Rough figures, taken from calculations and perturbed at random

compound & symmetry & system & method & remark & result \\
\hline
monoclinic HfO2 & P21/c & La on Hf's site next to interstitial H & approximate HSE & the host may rearrange around La_Hf–H_i(+2) & (+2/+1) CTL above the VBM 0.51 eV \\
theta-Al$_{2}$O$_{3}$ & - & N-Mg pair (NO–MgAl) & approximate HSE & - & (−1/−2) CTL above the VBM 3.4 eV \\
hafnon (HfSiO$_{4}$) & - & N-N pair (NO–NO) & approximate HSE & - & (+2/+1) CTL above the VBM 2.42 eV \\
monoclinic ordered Hf$_{0.5}$Zr$_{0.5}$O$_{2}$ & Pc, no. 7 & Y-Ta pair (YZr–TaHf), an ordered alloy & approximate HSE & - & (0/−1) CTL above the VBM 4.52 eV \\
diamond cubic Si & Fd-3m & Pt on Si's site next to interstitial Na & approximate HSE & - & (+2/+1) CTL above the VBM 0.12 eV \\
wurtzite AlN & P63mc & Y on Al's site next to interstitial N & approximate HSE & - & (+1/0) CTL above the VBM 2.2 eV \\
4H-SiC & P63mc & F on C's site next to vanadium (V, which isn't a vacancy) on Si's site & approximate HSE & - & (0/−1) CTL above the VBM 2.42 eV \\
m-ZrO$_{2}$ & - & Ta-Si pair (TaZr–SiZr) & approximate HSE & - & (+2/+1) CTL above the VBM 0.3 eV \\
β-Ga2O3 & C2/m & Be on Ga's site next to N on O's site & approximate HSE & Be_Ga–N_O(+4) has rearranged away from the named sites; Be_Ga–N_O(+4) may not be converged; the host may rearrange around Be_Ga–N_O(+3); the host may rearrange around Be_Ga–N_O(+4) & (+4/+3) CTL above the VBM 0.73 eV \\
wurtzite GaN & P6$_{3}$mc, no. 186 & Mn-Li pair (MnGa–LiGa) & approximate HSE & - & (0/−1) CTL above the VBM 1.74 eV \\